Machine-learning estimates, not calculations

At the ML-predicted r2SCAN+rVV10 level, P-4m2 AlGaAs2(100) [zincblende (110)]/P4/nmm ThOS(001) shows an interfacial work of separation of 0.85 J m-2. At the ML-predicted r2SCAN+rVV10 level, P-3m1 HfTe2(0001)/Pm-3m HoRh(111) shows an interfacial work of separation of 1.52 J m-2. At the ML-predicted r2SCAN+rVV10 level, C2/c CaAl4O7(100) on P63/mmc CaIn2P2(0001) shows an interfacial work of separation of 0.85 J m-2. According to ML-predicted r2SCAN+rVV10, R-3m Bi3Se4(0001)/R-3c Ti2O3(0001) has an interfacial work of separation of 1.52 J m-2. According to ML-predicted r2SCAN+rVV10, I4/mmm La2BiO2(101)/I4/mcm Ta2Si(101) has an interfacial work of separation of 1.88 J m-2. According to ML-predicted r2SCAN+rVV10, Pm-3m ThRh3(110)/P4/mmm TaRu(111) has an interfacial work of separation of 5.95 J m-2. According to ML-predicted r2SCAN+rVV10, I4/mcm V5Si3(100)/I4_1md NbP(001) has an interfacial work of separation of 5.78 J m-2. According to ML-predicted r2SCAN+rVV10, P6_3/mmc Co(0001)/Ccce AuSn4(001) has an interfacial work of separation of 2.53 J m-2. According to ML-predicted r2SCAN+rVV10, R-3m YOF(0001)/R-3m NaLuS2(0001) has an interfacial work of separation of 0.43 J m-2. According to ML-predicted r2SCAN+rVV10, C2/m Nb2Se(001) on P63/mmc Be(10-11) has an interfacial work of separation of 1.47 J m-2. At the ML-predicted r2SCAN+rVV10 level, Fm-3m Ca(111) on Fm-3m Co2MnAl(100) shows an interfacial work of separation of 2.54 J m-2. At the ML-predicted r2SCAN+rVV10 level, Fm-3m K2SnCl6(110) on P42/mnm SnO2(110) shows an interfacial work of separation of 0.54 J m-2.